Machine-learning estimates, not calculations

Within ML-predicted r2SCAN, Ge migration by the interstitial mechanism in BeO in P63mc (wurtzite, charge 0) is found to have a migration barrier of 0.86 eV. Within estimated r2SCAN, Ni diffusing interstitially in HfO2 (hafnium oxide) in Pca2_1 (polar orthorhombic, +1 charge state) is found to have a migration barrier of 1.49 eV. Within ML-r2SCAN, Zn diffusing interstitially in ZrSiO4 (zirconium silicate) in I4_1/amd (zircon-type, +2 charge state) is found to have a migration barrier of 0.08 eV. Fe diffusing interstitially in C (carbon) in Fd-3m (diamond-cubic, neutral) was studied in ML-estimated HSE06, where its migration barrier equals 1.83 eV. Sn diffusing interstitially in AlAs (aluminum arsenide) in F-43m (zinc-blende, +2 charge state) was studied in ML-predicted r2SCAN, where its migration barrier equals 1.43 eV. Within surrogate HSE06, As migration by the interstitial mechanism in CaF2 in Fm-3m (fluorite-type, charge +3) is found to have a migration barrier of 1.98 eV. Within ML-r2SCAN, Ru diffusing interstitially in TiO2 (titanium dioxide) in P4_2/mnm (rutile, +1 charge state) is found to have a migration barrier of 1.5 eV. Se diffusing interstitially in CdTe (cadmium telluride) in F-43m (zinc-blende, neutral) was studied in ML-estimated r2SCAN, where its migration barrier equals 0.64 eV. Within ML-r2SCAN, Cr migration by the interstitial mechanism in SiC in F-43m (3C, charge 0) is found to have a migration barrier of 2.49 eV. Sb diffusing interstitially in Si3N4 (silicon nitride) in P6_3/m (β-phase, -1 charge state) was studied in estimated r2SCAN, where its migration barrier equals 0.35 eV. Sr diffusing interstitially in HfSiO4 (hafnium silicate) in I4_1/amd (zircon-type, +2 charge state) was studied in estimated HSE06, where its migration barrier equals 0.63 eV. Within estimated HSE06, Sn diffusing interstitially in La2O3 (lanthanum oxide) in P-3m1 (hexagonal, +2 charge state) is found to have a migration barrier of 1.15 eV. Sb migration by the interstitial mechanism in ZnS in F-43m (zinc-blende, charge -1) was studied in ML-r2SCAN, where its migration barrier equals 0.75 eV. Cr migration by the interstitial mechanism in ZnSe in F-43m (zinc-blende, charge +3) was studied in ML-predicted r2SCAN, where its migration barrier equals 1.18 eV. Within estimated r2SCAN, Sc migration by the vacancy mechanism in CoSi2 in Fm-3m (fluorite-type, on Co's site, paired with a vacancy of Co) is found to have a migration barrier of 2.95 eV. Cr diffusing interstitially in ordered Si0.5Ge0.5 in F-43m (ordered zinc-blende, neutral) was studied in surrogate HSE06, where its migration barrier equals 0.76 eV.